Task: estimate the ML-r²SCAN+rVV10 result for BiNbO$_4$(110) [Pnna] on CaMoO$_4$(101) [I4$_1$/a] (remark: this method failed a lab check).
Answer: work per unit area to separate the interface into two free surfaces 0.93 J/m^2

Q: What does ML-r²SCAN+U give for triclinic Pd$_2$CoGe$_3$(PO$_4$)$_6$ (P1, No. 1)?
A: The elastic shear modulus is 50 GPa.

Task: estimate the ML-r²SCAN+rVV10 result for MgB$_4$(101) [Pnma] on BAsO$_4$(100) [I$\bar{4}$] (remark: this method failed a lab check).
Answer: work per unit area to separate the interface into two free surfaces 2.19 J/m^2

Q: What does ML-r²SCAN give for monoclinic Ba$_2$BiCu$_5$S$_6$ (C2/m, No. 12) (remark: without LO-TO splitting)?
A: The highest-frequency Γ mode without LO–TO splitting is 343 cm^-1.

Task: estimate the ML-r²SCANh result for orthorhombic BaCuV$_2$O$_7$ (Pnma, No. 62).
Answer: static dielectric constant 10.1

Q: What does ML-DD-r²SCANH with spin-orbit coupling give for tetragonal LiInZn$_2$Te$_4$ (I$\bar{4}$2m, No. 121)?
A: The estimated E$_g$ is 2.24 eV.

Q: What does ML-r²SCAN with HSE06 band edges give for Sc$_5$Sn$_3$/β-Ga$_2$O$_3$(100) (remark: this method failed a lab check)?
A: The n-type barrier height is 0.05 eV.

Task: estimate the ML-r²SCAN+rVV10 with HSE06 band edges result for the NiAl(110)/PbI$_2$ monolayer junction (remark: this method failed a lab check).
Answer: n-type barrier height 0.47 eV

Task: estimate the ML-r²SCAN+rVV10 result for amorphous P42As26In22Mo10 oxide (remark: a learned potential made the glass).
Answer: density (d) 3.99 g/cm3

Task: estimate the ML-r²SCAN result for a dilute Pd impurity in hexagonal Zr (P6$_3$/mmc, No. 194).
Answer: solution energy relative to the elemental solute -0.47 eV

Task: estimate the ML-r²SCAN result for orthorhombic LiScSi$_2$P$_7$Ir$_3$ (Ibam, No. 72) (remark: without LO-TO splitting).
Answer: highest-frequency Γ mode without LO–TO splitting 554 cm^-1

Task: estimate the ML-r²SCAN+rVV10 with HSE06 band edges result for IrSi(101) [Pnma] on CuGaSe$_2$(103) [I$\bar{4}$2d] (remark: this method failed a lab check).
Answer: n-type barrier height 0.64 eV

Task: estimate the ML-r²SCAN result for a dilute Bi impurity in fcc Ga.
Answer: solution energy relative to the elemental solute 1.20 eV

Q: What does ML-HSE give for the Al$_\text{Sn}$ defect in triclinic Cu$_2$BaSnTeS$_3$ (P1, No. 1) (remark: further charges may be stable)?
A: The acceptor ionization energy (0/-1) is 0.08 eV.

Task: estimate the ML-r²SCAN result for TaMoN on Si(110).
Answer: interfacial energy γ 0.43 J/m^2

Q: What does ML-r²SCAN+rVV10 give for glassy Se$_{52}$Ag$_{22}$Te$_{16}$Ge$_{10}$ (remark: a learned potential made the glass)?
A: The tensile modulus is 26.9 GPa.

Q: What does ML-r²SCAN give for melt-quenched amorphous Ta$_{57}$Zr$_{28}$W$_{15}$ (remark: a learned potential made the glass; the modulus is about 15% above a fully relaxed glass's)?
A: The tensile modulus is 110 GPa.

Task: estimate the ML-r²SCAN result for CuH4P2O6 (P21/c).
Answer: E$_f$ -1.40 eV/atom

Q: What does ML-r²SCAN+U give for triclinic AgCoF$_4$ (P$\bar{1}$, No. 2)?
A: The elastic shear modulus is 19.9 GPa.

Q: What does ML-r²SCANh give for triclinic Mg$_{16}$ZrGe$_8$Si$_7$N$_{32}$ (P1, No. 1)?
A: The estimated E$_g$ is 4.38 eV.

Q: What does ML-HSE give for trigonal Na$_2$SnTe$_2$ (P$\bar{3}$m1, No. 164)?
A: The estimated E$_g$ is 1.63 eV.

Q: What does ML-r²SCAN+rVV10 with HSE06 band edges give for MgSc$_2$S$_4$(100) [Fd$\bar{3}$m] on an InGaN$_2$(010) [Pmc2$_1$] [wurtzite (10-10)] substrate?
A: The valence-band edge of MgSc$_2$S$_4$ above that of InGaN$_2$ is -0.30 eV.

Task: estimate the ML-r²SCAN result for WGe$_2$/GaSb(110).
Answer: interfacial energy γ 1.17 J/m^2

Q: What does an ML model of a learned potential give for amorphous S oxynitride with 35% N?
A: The mass per unit volume is 3.06 g/cm3.

Task: estimate the ML-r²SCAN+rVV10 with HSE06 band edges result for monolayer PtSe2 on Ag(110) (remark: this method failed a lab check).
Answer: n-type barrier height 0.70 eV

Task: estimate the ML-HSE06 with spin–orbit coupling result for In0.5Ga0.5As/Al0.6875Ga0.3125As on Si0.5Ge0.5(110) (remark: this method failed a lab check).
Answer: valence-band edge of In$_{0.5}$Ga$_{0.5}$As above that of Al$_{0.6875}$Ga$_{0.3125}$As 0.61 eV

Task: estimate the ML-r²SCAN result for a-ZrO$_2$ with a crystalline Be overlayer (remark: a learned potential made the glass).
Answer: W$_{sep}$ (unrelaxed) 2.25 J/m^2

Task: estimate the ML-r²SCAN+rVV10 with HSE06 band edges result for ZrMo$_2$(110) [Fd$\bar{3}$m] on Ta$_2$O$_5$(111) [C2/c] (remark: this method failed a lab check).
Answer: n-type barrier height 0.51 eV

Q: What does ML-r²SCAN give for Sr6Pd13Ge4 (Im-3m)?
A: The elastic shear modulus is 35.2 GPa.

Task: estimate the ML-r²SCAN+rVV10 result for TiAl(101) on Nb-ended Nb2AlC(0001) (211 MAX structure) (remark: this method failed a lab check).
Answer: reversible work per unit area to separate the interface into two free surfaces 4.37 J/m^2

Q: What does ML-HSE give for monoclinic MnCoSn$_6$C$_8$N$_6$ (P2$_1$, No. 4)?
A: The clamped-ion dielectric permittivity ε(∞) is 6.47.

Task: estimate the ML model of the study of adsorption in HSE06 (starting from r²SCAN's structures) result for the (01-12) surface of CuSnO2 (R-3m).
Answer: adsorption energy E$_{ads}$ of OH calculated with the HSE06 hybrid functional 0.76 eV